ML estimates for known or invented materials:

[ML-r²SCAN+rVV10] Cs2PbTeSe (P2_1/m): estimated Eg = 1.28 eV
[ML-r²SCAN+rVV10] SrAg2GeSe2S2 (C2): estimated Eg = 0.50 eV
[ML-r²SCANh] LaMo2SbO9 (C2/c): estimated Eg = 4.32 eV
[ML-r²SCAN+U] Mn8VSi7As14O46 (P-1): estimated Eg = 1.58 eV
[ML-r²SCAN+D4] W3Br4Cl2O6 (Cc): estimated Eg = 1.44 eV
[ML-r2SCAN] Ho5Nb2O12 (C2/m) (remark: 4f levels left out): estimated Eg = 0.58 eV
[ML-r2SCAN] Sb3Pt7Sn4 (C2/m): estimated Eg = 0.00 eV
[ML-r²SCAN+rVV10] Na2CeMnTe4 (Cm): estimated Eg = 0.31 eV
[ML-r²SCAN+rVV10] Y8Al3Sn9Bi9 (Cm): estimated Eg = 0.00 eV
[ML-r2SCAN] Ca2MnGe3Pt7 (I-43m): estimated Eg = 0.00 eV
[ML-r²SCAN+rVV10] K2As2UTe4 (C2/m): estimated Eg = 0.36 eV
[ML-PBEsol] Ce2TaGa2AsO7 (P2/m): estimated Eg = 0.00 eV